These calculated values have been blurred a little, so none is exact

We ran approximate DFT-HSE06 on a Li-for-Zn substitution complexed with a Na-for-Zn substitution (Li_Zn–Na_Zn) in B4 zinc monoxide (remark: a level of Li_Zn–Na_Zn(0) may be missing; at or just beyond a band edge in HSE06) and found that its trap level Et − Ev (0/−1) is -0.02 eV.
When a F-for-O substitution complexed with a P-for-Si substitution (F_O–P_Si) in hafnium(IV) silicate in I4_1/amd, #141 is calculated with approximate DFT-HSE06 (remark: some electrons of F_O–P_Si(-6) may be the host's own; F_O–P_Si(-6) may not be converged; the host may rearrange around F_O–P_Si(-6); the host may rearrange around F_O(-1); some electrons of P_Si(-5) may be the host's own; P_Si(-5) may not be converged), the pairing energy for F_O (q = -1) + P_Si (q = -5) -> (F_O–P_Si) (q = -6) (isolated defects minus complex) is 1.21 eV.
When a Sb-for-Si substitution complexed with a missing Ge atom (Sb_Si–v_Ge) in zincblende Si0.5Ge0.5 (an ordered alloy) is calculated with approximate DFT-HSE06 (remark: Sb_Si–v_Ge(-1) can rearrange into a lower defect; Sb_Si–v_Ge can rearrange into a lower defect; v_Ge(-1) can rearrange into a lower defect), the pairing energy for Fermi level in the middle of the gap (isolated defects minus complex) is 1.78 eV.
When substitutional B complexed with substitutional Sb (B_Si–Sb_Si) in diamond cubic elemental silicon is calculated with approximate DFT-HSE06, the pairing energy for neutral defects (isolated defects minus complex) is 1.52 eV.
We ran approximate DFT-HSE06 on Ga migration by the interstitial mechanism in C in Fd-3m (diamond-cubic, charge +1) and found that its barrier to migration in the [0 1 1] direction is 2.81 eV.
We ran approximate DFT-HSE06 on F on O's site next to Mg on Zr's site in monoclinic ZrO2 in P21/c (remark: the host may rearrange around F_O–Mg_Zr(+1); the host may rearrange around Mg_Zr(+2)) and found that its pairing energy for Fermi level at the host's own trapped hole's level (isolated defects minus complex) is 0.11 eV.
We ran approximate DFT-HSE06 on an Al-for-Si substitution complexed with an Al-for-Si substitution (Al_Si–Al_Si) in 4H-carborundum in P6_3mc, #186 and found that its pairing energy for Al_Si (q = 0) + Al_Si (q = 0) -> (Al_Si–Al_Si) (q = 0) (isolated defects minus complex) is -0.12 eV.
When a F-for-O substitution complexed with an O interstitial (F_O–O_i) in β-gallium sesquioxide is calculated with approximate DFT-HSE06 (remark: the host may rearrange around F_O–O_i(+2); the host may rearrange around F_O–O_i(+1)), the trap level Et − Ev (+2/+1) is 1.28 eV.